Properties predicted by machine learning for real and hypothetical materials:

ML-r2SCAN with HSE06 band edges run on WB₂/Si(001) metal-semiconductor junction (remark: this method failed a lab check) finished: electron barrier = 0.53 eV
ML-r2SCAN with HSE06 band edges run on Pt/O-terminated diamond(001) metal-semiconductor junction (remark: this method failed a lab check) finished: electron barrier = 2.30 eV